Sr<sub>2</sub>HgP<sub>2</sub> [Cmc2<sub>1</sub>, no. 36], (100) surface plane by ML-r2SCAN+rVV10 -> IP 3.79 eV